Machine-learned estimates follow: all values approximate what the named method would give, and none is a calculation or measurement. Some random noise has been added.

Our ML-HSE06 hybrid DFT estimate of the association energy (> 0 is attractive) for neutral defects for interstitial cobalt neighboring bromine replacing germanium (Co_i–Br_Ge) in zinc blende Si0.5Ge0.5 (F-43m, no. 216, an ordered alloy) is 2.09 eV.
The entry for a substitutional zirconium dopant paired with a substitutional manganese dopant (ZrSi–MnSi) in diamond cubic silicon records the ML-HSE06 hybrid DFT association energy (positive = bound) for neutral pair from neutral constituents as 1.92 eV.
For a system consisting of a complex of one vacancy and one N on adjoining lattice sites in diamond cubic Si with one W atom in an interstitial position attached, the ML-HSE06 hybrid DFT sequential binding energy (energy with which the preformed neutral cluster holds one further neutral interstitial) is about 3.3 eV.
At the ML-HSE06 hybrid DFT level, the interstitial detachment energy (cost of moving the added interstitial far from the cluster, all species neutral) for the H interstitial held at a vacancy decorated with four N on adjacent substitutional sites in diamond cubic Si (Fd-3m) is 1.5 eV.
The ML-HSE06 hybrid DFT result for the total cluster binding energy of a vacant site bordered by two Sb in substitutional positions in diamond-cubic Ge (remark: all defects neutral) is 2.9 eV.
System: the (La_Ge + Al_i) complex in zinc-blende Si0.5Ge0.5 (ordered alloy); functional: ML-HSE06 hybrid DFT; binding energy (positive if they attract) (between neutral defects): 2.6 eV.
For a cluster of one N and one S substituted next to a vacancy in diamond-cubic Ge (Fd-3m), ML-HSE06 hybrid DFT gives the cluster binding energy (isolated neutral vacancy and dopants minus the neutral cluster) as 3.70 eV.
For a F–Cu defect pair (F_Si–Cu_i) in Si, the binding energy (positive if they attract) (between neutral defects) expected from ML-HSE06 hybrid DFT is 2.42 eV.
For the complex formed by a Ba dopant on a Si site and Cu in an interstitial position in zinc-blende SiGe (F-43m, cubic, alloy with ordered site occupancy), the binding energy (positive if they attract) (between neutral defects) at the ML-HSE06 hybrid DFT level of theory is about 2.54 eV.
Estimated binding energy (neutral pair from neutral constituents, isolated defects minus complex) for the complex formed by a gold atom occupying a silicon lattice site and an interstitial vanadium atom in zincblende Si0.5Ge0.5 (an ordered alloy) (ML-HSE06 hybrid DFT): 1.56 eV.
